Estimated by a model fitted to DFT

| compound | space group | system | theory | remark | result |
|---|---|---|---|---|---|
| monoclinic ZrO2 | - | single Ni interstitial and Cl occupying one O site on neighbouring sites | ML-estimated HSE06 | shallow levels aren't counted | 0/-1 thermodynamic level (from VBM) 4.8 eV |
| wurtzite GaN | - | Cu-on-Ga substitution immediately neighbouring the Cu_Ga substitutional defect | estimated HSE06 | - | binding energy in the neutral charge state 0.53 eV |
| alpha-Al2O3 | R-3c | Ge on the Al site beside a Cl_O substitution | ML-estimated HSE06 | shallow levels aren't counted | 0/-1 ionization level above the VBM 7.09 eV |
| 4H-SiC | - | Cl atom at an interstitial site beside a B atom occupying a C site | ML-HSE06 | - | binding energy of the complex formed via B_C(-1) + Cl_i(+1) → B_C–Cl_i(0) 1.45 eV |
| HfZrO4 | Pc | first-neighbour pair formed by the Ga-on-Hf substitution and a single Cd atom replacing Zr, an ordered alloy | ML-predicted HSE06 | - | pair binding energy (Cd_Zr(0) + Ga_Hf(0) → Cd_Zr–Ga_Hf(0)) 0.81 eV |
| zinc-blende GaAs | - | Be_Ga-H_i pair | estimated HSE06 | - | binding energy (positive if they attract) (Be_Ga(-1) + H_i(+1) → Be_Ga–H_i(0)) 0.74 eV |
| wurtzite BeO | - | Mg on Be's site next to S on O's site | surrogate HSE06 | shallow levels aren't counted | energy of the +3/+2 transition below the conduction band bottom 9.5 eV |
| SiGe, ordered as zinc blende (the real alloy is random) | - | complex of B on the Ge sublattice and the Be_Si substitutional defect at nearest-neighbour separation | ML-HSE06 | - | binding energy (positive if they attract) (between neutral defects) -1.07 eV |
| monoclinic HfO2 | - | K on the Hf sublattice in the first coordination shell of Fe at an interstitial site | ML-HSE06 | - | binding energy in the neutral charge state 6.08 eV |
| wurtzite ZnO | - | Sc_Zn-V_O pair | ML-HSE06 | - | fixed-charge binding energy for Sc_Zn(+1) + v_O(+2) → Sc_Zn–v_O(+3) -1.25 eV |
| diamond cubic Si | Fd-3m | missing Si atom paired with a Cr interstitial | ML-estimated HSE06 | shallow levels aren't counted | ε(+1/0) above the valence band maximum 0.27 eV |
| α-quartz SiO2 | P3221 | S on the O sublattice directly beside the Y_Si substitutional defect | ML-predicted HSE06 | - | binding energy of the pair in charge state +2 3.55 eV |
| litharge-type SnO | - | Mg on the Sn sublattice adjacent to Hf substituting for Sn | ML-HSE06 | - | binding energy for Hf_Sn(0) + Mg_Sn(-2) → Hf_Sn–Mg_Sn(-2) 0.04 eV |
| h-BN | P63/mmc | S_N-Cr_i pair | ML-estimated HSE06 | - | binding energy (positive if they attract) (S_N(0) + Cr_i(-1) → S_N–Cr_i(-1)) 1.67 eV |
| β-Ga2O3 | C2/m | complex of an extra, interstitial C atom and a Ni interstitial | ML-predicted HSE06 | - | binding energy for C_i(+1) + Ni_i(+1) → C_i–Ni_i(+2) 0 eV |
| w-AlN | - | La_Al substitutional defect and W substituting for Al side by side | surrogate HSE06 | shallow levels aren't counted | transition level below conduction band (+1/0) 1.74 eV |
| bixbyite In2O3 | Ia-3 | Be_In-V_In pair | ML-HSE06 | shallow levels aren't counted | -1/-3 level relative to the VBM 2.51 eV |
| 2H-WS2 | P63/mmc | complex of substitutional Se on the S site and one N atom in place of a host S atom at nearest-neighbour separation | ML-HSE06 | - | binding energy (positive if they attract) (between neutral defects) -0.02 eV |
| HfSiO4 | I41/amd | C on O's site next to interstitial H | surrogate HSE06 | shallow levels aren't counted | position of the +7/+5 level above the VBM 1.13 eV |
| β-Si3N4 | P63/m | Ga at a site normally held by Si in the first coordination shell of O occupying one N site | ML-predicted HSE06 | - | binding energy for Ga_Si(-1) + O_N(+1) → Ga_Si–O_N(0) 1.26 eV |
| diamond (C) | - | F on C's site next to interstitial H | surrogate HSE06 | - | binding energy (positive if they attract) (F_C(0) + H_i(0) → F_C–H_i(0)) 4.29 eV |
| La2O3 | - | P on O moving with a neighbouring V_O with charge -1, hexagonal | ML-estimated r2SCAN | - | long-range migration barrier 2.56 eV |
| cubic GaP | - | substitutional Li on the Ga sublattice next to Sr replacing a Ga atom | ML-predicted HSE06 | - | energy lowering upon pairing, Li_Ga(0) + Sr_Ga(+1) → Li_Ga–Sr_Ga(+1) 1.14 eV |
| rutile SnO2 | P42/mnm | phosphorus in place of one oxygen atom next to a vacancy on the tin site | ML-estimated HSE06 | - | binding energy when E_F lies at mid-gap 7.37 eV |
| sphalerite-type CdTe | - | Ga_Te-N_Te pair | estimated HSE06 | - | neutral complex dissociation energy 0.98 eV |
| CaF2 | Fm-3m | Ga migration by the interstitial mechanism, fluorite-type, charge +3 | ML-r2SCAN | - | kinetic barrier to long-range diffusion 1.89 eV |
| ZnS | - | Al_Zn with a neighbouring V_Zn in the -1 charge state, zinc-blende | surrogate HSE06 | - | activation energy for migration 1.64 eV |
| diamond-cubic Ge | Fd-3m | Al on Ge's site next to In on Ge's site | ML-estimated HSE06 | - | E_B (neutral) -0.12 eV |
| rutile TiO2 | P42/mnm | F atom occupying an O site next to an extra, interstitial Mn atom | surrogate HSE06 | - | neutral complex dissociation energy 0.11 eV |
| rock-salt MgO | - | H at an interstitial site with interstitial H as its nearest neighbour | surrogate HSE06 | - | binding energy (attraction positive) for H_i(-1) + H_i(-1) → H_i–H_i(-2) -0.18 eV |
| bixbyite Sc2O3 | - | Cl_O-V_Sc complex | surrogate HSE06 | shallow levels aren't counted | (+1/0) level measured from the valence band maximum 1.29 eV |